Estimated by a model fitted to DFT

Calculations on Hf on the Si sublattice as a nearest neighbour of the Te-on-O substitution in alpha-quartz SiO2 (P3221) with ML-estimated HSE06 yield a binding energy, neutral complex from neutral partners of 0.44 eV.

With estimated HSE06, we obtain for the Be_B-W_B pair in BN (F-43m) an association energy for Be_B(-1) + W_B(+1) → Be_B–W_B(0) of 0.86 eV.

Calculations on interstitial O adjacent to the Ga_Ge substitutional defect in germanium with surrogate HSE06 yield a binding energy evaluated at mid-gap of 0.12 eV.

With estimated HSE06, we obtain for the 1NN complex of interstitial O with O substituting for As in cubic GaAs a stabilization energy of the pair in O_As(+1) + O_i(0) → O_As–O_i(+1) of 0.86 eV.

With surrogate HSE06, we obtain for interstitial Fe and Se on the O sublattice on neighbouring sites in HfO2 (Pca21) a binding energy (positive if they attract) (Se_O(0) + Fe_i(-2) → Se_O–Fe_i(-2)) of 0.7 eV.

Calculations on an As_Se substitution paired with a Ni interstitial in zinc-blende ZnSe (F-43m) with ML-HSE06 yield a defect-pair binding energy for As_Se(-1) + Ni_i(0) → As_Se–Ni_i(-1) of 0.3 eV.

With ML-predicted HSE06, we obtain for the nearest-neighbour configuration of one W atom in place of a host Al atom and the O_i defect in α-Al2O3 a binding energy (positive if they attract) (W_Al(+3) + O_i(0) → W_Al–O_i(+3)) of 0.09 eV.

With ML-HSE06, we obtain for the Ge_In-Co_i pair in bixbyite In2O3 (Ia-3) an association energy for Ge_In(+1) + Co_i(+1) → Ge_In–Co_i(+2) of -0.16 eV.

With ML-HSE06, we obtain for the Cu interstitial with a vacant O site as its nearest neighbour in sinoite (Si2N2O) a complex binding energy with E_F at the valence band's top of -1.77 eV.

Calculations on Te at an As site beside Ga on the As site in zinc-blende AlAs (F-43m) with surrogate HSE06 yield an energy released by the reaction Ga_As(0) + Te_As(+1) → Ga_As–Te_As(+1) of 0.24 eV.

Calculations on substitutional Be on the Si sublattice paired with substitutional N on the O sublattice in HfSiO4 (I41/amd) with ML-predicted HSE06 yield a binding energy of the complex formed via Be_Si(0) + N_O(+1) → Be_Si–N_O(+1) of 3.6 eV.

With ML-estimated HSE06, we obtain for an extra K atom between lattice sites with substitutional Sb on the Si site as its nearest neighbour in zinc-blende SiGe (F-43m) (an ordered alloy) a complex binding energy with E_F at mid-gap of -0.27 eV.

With ML-HSE06, we obtain for the B_In-I_P complex in zinc-blende InP a binding energy of the neutral pair of 0.55 eV.

Calculations on substitutional Ga on the Mg site directly beside the Se-on-O substitution in MgO (Fm-3m) with estimated HSE06 yield a binding energy of the complex formed via Ga_Mg(+1) + Se_O(0) → Ga_Mg–Se_O(+1) of 0.46 eV.

With ML-HSE06, we obtain for the nearest-neighbour pair of interstitial K and a vacancy on the N sublattice in wurtzite GaN (P63mc) a binding energy evaluated at the valence band's top of -0.91 eV.

Calculations on a nearest-neighbor pair of W replacing a Hf atom and Al replacing a Zr atom in HfZrO4 (Pc) (an ordered alloy) with ML-estimated HSE06 yield a binding energy (positive if they attract) (Al_Zr(0) + W_Hf(+2) → Al_Zr–W_Hf(+2)) of 0.35 eV.

Calculations on the Ni_i-Ni_i complex in rutile GeO2 with ML-estimated HSE06 yield a binding energy (Fermi level at the valence band's top) of -1.34 eV.

With ML-HSE06, we obtain for one C atom in place of a host Si atom next to a single Cu interstitial in 4H-SiC a complex binding energy, C_Si(0) + Cu_i(+1) → C_Si–Cu_i(+1) of 0.79 eV.

Calculations on O on S's site next to Si on S's site in molybdenite (MoS2) (P63/mmc) with estimated HSE06 yield a binding energy (positive if they attract) (Fermi level at the conduction band's bottom) of 0.04 eV.

With ML-HSE06, we obtain for a complex of an interstitial C atom and Cl on the O sublattice at nearest-neighbour separation in rutile SnO2 a binding energy (positive if they attract) (between neutral defects) of 0.18 eV.

Calculations on the Mg-on-Ti substitution in the first coordination shell of an interstitial Na atom in anatase TiO2 (I41/amd) with ML-predicted HSE06 yield a binding energy of the complex formed via Mg_Ti(+1) + Na_i(+1) → Mg_Ti–Na_i(+2) of 0.15 eV.

Calculations on a Na atom at an interstitial site beside a N atom at an interstitial site in c-Si with ML-estimated HSE06 yield a binding energy in the neutral charge state of 1.48 eV.

Calculations on Nb substituting for Ga in the first coordination shell of one N atom in place of a host O atom in monoclinic Ga2O3 with estimated HSE06 yield a pair binding energy for a Fermi level at the host's own trapped hole's level of -3.16 eV.

Calculations on Cl on O's site next to Cu on Zr's site in monoclinic ZrO2 (P21/c) with ML-estimated HSE06 yield a binding energy of the 0 complex of 1.84 eV.

Calculations on the nearest-neighbour configuration of the H_i defect and one K atom in an interstitial position in wurtzite ZnO (P63mc) with surrogate HSE06 yield a pair binding energy (H_i(+1) + K_i(+1) → H_i–K_i(+2)) of -0.33 eV.

Calculations on Mg on the Be sublattice with a single N atom replacing O as its nearest neighbour in wurtzite BeO with ML-HSE06 yield a fixed-charge binding energy for Mg_Be(0) + N_O(+1) → Mg_Be–N_O(+1) of 0.51 eV.

Calculations on the Cl_Te-F_Te pair in sphalerite-type CdTe with surrogate HSE06 yield a binding energy (positive if they attract) (Cl_Te(+1) + F_Te(+1) → Cl_Te–F_Te(+2)) of 0.1 eV.

With surrogate HSE06, we obtain for a Ca atom occupying a Ga site paired with substitutional Si on the In sublattice in crystalline InGaZnO4, with Ga and Zn ordered in rows a pair binding energy (Ca_Ga(-1) + Si_In(+1) → Ca_Ga–Si_In(0)) of 0.63 eV.

With estimated HSE06, we obtain for a complex of substitutional C on the As sublattice and substitutional Sr on the In sublattice in In0.5Ga0.5As, with In and Ga in alternate (001) planes (the real alloy is mostly random) a binding energy (positive if they attract) (C_As(-1) + Sr_In(-1) + h⁺ → C_As–Sr_In(-1)) of 0.16 eV.